Machine-learning estimates, not calculations

crystal & symmetry & case & theory & remark & result \\
\hline
BN & F-43m & Ti_B-H_i complex & surrogate HSE06 & shallow levels aren't counted & transition level above valence band (+2/+1) 2.65 eV \\
4H-SiC & P63mc & one Li atom in an interstitial position in the first coordination shell of Mn at an interstitial site & ML-estimated HSE06 & shallow levels aren't counted & transition level above valence band (+2/+1) 1.6 eV \\
hexagonal lanthanum oxide & - & complex formed by vanadium in an interstitial position and yttrium incorporated on the lanthanum sublattice & estimated hybrid DFT (HSE06) & shallow levels aren't counted & charge-state transition level (−1/−2) referenced to the VBM 5.09 eV \\
rutile GeO2 & P42/mnm & substitutional Si on the Ge site as a nearest neighbour of C occupying one O site & surrogate HSE06 & shallow levels aren't counted & transition level above valence band (-1/-2) 3.25 eV \\
β-Si3N4 & - & extra C atom between lattice sites and one P atom in place of a host Si atom on neighbouring sites & ML-HSE06 & shallow levels aren't counted & transition level for 0/-1 relative to the VBM 3.05 eV \\
bixbyite Y2O3 & - & one Be atom in an interstitial position immediately neighbouring C occupying one O site & ML-predicted HSE06 & shallow levels aren't counted & E(+2/+1) − E_VBM 2.51 eV \\
wurtzite AlN & - & Ca at an Al site next to Mn replacing an Al atom & ML-estimated HSE06 & shallow levels aren't counted & 0/-1 thermodynamic level (from VBM) 1.86 eV \\
orthorhombic Si2N2O & - & interstitial Fe atom in the first coordination shell of the F_N substitutional defect & ML-estimated HSE06 & shallow levels aren't counted & +2/+1 level, VBM-referenced 2.17 eV \\
diamond cubic Si & Fd-3m & Mo_Si-Co_i pair & surrogate HSE06 & shallow levels aren't counted & thermodynamic charge transition level (+2/+1) from the valence band 0.25 eV \\
germanium & - & Cl replacing a Ge atom next to substitutional In on the Ge sublattice & surrogate HSE06 & shallow levels aren't counted & +2/+1 ionization level above the VBM 0.33 eV \\
monoclinic HfO2 & P21/c & Nb on Hf's site next to Zr on Hf's site & ML-estimated HSE06 & shallow levels aren't counted & energy of the 0/-1 transition above the valence band top 4.5 eV \\
InGaZnO4 & P2/m & single Cd atom replacing Ga in the first coordination shell of As at a site normally held by In, an ordered alloy & estimated HSE06 & shallow levels aren't counted & thermodynamic +1/-1 level above the valence band 2.8 eV \\